Provenance: each value below was estimated by a machine-learned model emulating the named method, and none was calculated or measured. Some random noise has been added.

In surrogate HSE06, the complex binding energy (sum of the two neutral formation energies minus that of the neutral pair) associated with the first-neighbour pair formed by the B_Ga substitutional defect and substitutional Cr on the Ga site in GaAs (F-43m) is 0.5 eV.
The entry for a film of Ga(010) on fluorite-type NiSi2(110) with 8.8 atoms/nm² of S at the interface (remark: this method has passed no lab check, and failed one on pairs that react) records the surrogate r2SCAN+rVV10 relaxed separation work (lower of the values for leaving the impurity on the film or on the substrate) as 0.8 J/m².
Surrogate HSE06 | a pair of adjacent defects in SiGe, ordered as zinc blende (the real alloy is random) comprising Mn substituting for Si and H on the Si sublattice | association energy (energy released on pairing, with all species neutral) | 0.7 eV
Checked the surrogate r2SCAN interface segregation energy (lowest-energy interface site minus semiconductor bulk site) for the amorphous Hf2La2O7/Si(001) heterointerface hosting a single Zr interstitial (remark: an idealized interface; a learned potential made the glass) and got -1.32 eV.
For interstitial Li at the Si(111) face beneath a layer of ZrW2 (remark: an idealized interface), the bulk-to-interface segregation energy expected from surrogate r2SCAN is 0.1 eV.
Evaluating the pairing energy (isolated neutral defects minus neutral pair, positive if bound) for Ti occupying one Ge site next to an interstitial Hf atom in Ge (Fd-3m) with surrogate HSE06 gives 1.3 eV.
Our surrogate HSE06 estimate of the full dissociation energy (cost of separating the cluster into a vacancy and individual dopants, all neutral) for a vacancy with one Te and three Ga on neighbouring lattice sites in Si (Fd-3m) is 6.7 eV.
